crystal & symmetry & case & functional & remark & result \\
\hline
Ba2Na8CoAs6 & I-4c2 & - & ML-r2SCAN and r2SCAN+rVV10 & - & static relative permittivity 16.5 \\
tetragonal PdMnSr4F12 & #136 & - & ML-HSE06 & - & estimated bandgap 3.01 eV \\
monoclinic GaZnCuSe3 & #8 & N at the Se position & ML-r2SCAN with HSE06 band edges & further charges may be stable & acceptor ionization energy (0/-1) 0.04 eV \\
SrIn2P2(0001) contacted by Ta(111) & - & - & ML-r2SCAN+rVV10 with HSE06 band edges & this method failed a lab check & n-SBH 0.78 eV \\
trigonal Pb12Au7Ba2 & #147 & - & ML-r2SCAN & - & shear modulus G 12.0 GPa \\
orthorhombic In2Zr4YGe2C & #74 & - & ML-r2SCAN+rVV10 & - & estimated bandgap 0.00 eV \\
KGaH3 & P21/c & - & ML-r2SCAN & - & B0 12.9 GPa \\
CuPd(110) bonded to MgGa2O4(001) (spinel type) & - & - & ML-r2SCAN+rVV10 with HSE06 band edges & - & n-SBH 1.87 eV \\
orthorhombic BeKPO4 & #33 & N at the O position & ML-r2SCAN with HSE06 band edges & further charges may be stable & (+1/0) defect level above the top of the valence band 1.10 eV \\
tetragonal Sn2AuBaGe & #107 & - & ML-r2SCAN & - & E_form -0.52 eV/atom \\
RbTbSe2(10-14) contacted by Sn(100), coincidence cell 2 & - & - & ML-r2SCAN+rVV10 with HSE06 band edges & this method failed a lab check; 4f levels left out & n-SBH 1.06 eV \\
cubic TiRu2Si & #225 & - & ML-r2SCAN & - & average linear thermal expansion coefficient at 300 K 6.5 ×10⁻⁶ K⁻¹ \\
BaIrSi & Cmce & - & ML-r2SCAN & - & B0 75 GPa \\
orthorhombic Sc2SrO4 & #38 & Sr-on-Sc antisite defect & ML-r2SCAN with HSE06 band edges & further charges may be stable & acceptor ionization energy (0/-1) 0.94 eV \\
Al2Mg2O5 on top of InGaAs2 & - & - & ML-r2SCAN with hybrid band edges & a learned potential made the glass; this method failed a lab check & conduction band offset of Al2Mg2O5 with respect to InGaAs2 2.71 eV \\
monoclinic Al6Zn5O14 & #12 & - & ML-HSE06 & - & estimated bandgap 4.86 eV \\
HgH2As2O7 & C2 & - & ML-HSE06 & - & optical permittivity ε_opt 3.14 \\
a-(Al2O3)0.386(Lu2O3)0.368(HfO2)0.246 & - & - & ML-r2SCAN+rVV10 & a learned potential made the glass & density (d) 7.00 g/cm³ \\
crystalline Mg3Mo on a HfO2 substrate & - & - & ML-r2SCAN & a learned potential made the glass; this method failed a lab check & EWF 3.46 eV \\
NaTa0.75Nb0.25O3/BiGaO3 heterojunction, pseudomorphic on NaNbO3(001) & - & - & an ML model of a dielectric-dependent hybrid+SOC & this method failed a lab check & conduction band offset of BiGaO3 with respect to NaTa0.75Nb0.25O3 0.32 eV \\
monoclinic CdMg2Te3Se & #6 & - & ML-HSE06 & - & optical permittivity ε_opt 6.37 \\
tetragonal SnCaTeSe & #129 & - & ML-r2SCAN & - & optical dielectric constant calculated with r2SCAN 18.9 \\
triclinic AuAg2CoGa3Se7 & #2 & vacancy on the Ga sublattice, at the chemical potential limit most favorable to the defect & ML-r2SCAN+rVV10 with HSE06 band edges & further charges may be stable & formation energy with the Fermi level at midgap 1.13 eV \\
tetragonal Pd4YB4 & #86 & B–Pd antisite pair, charge: 0 & ML-r2SCAN & - & formation energy of a close antisite pair 2.69 eV \\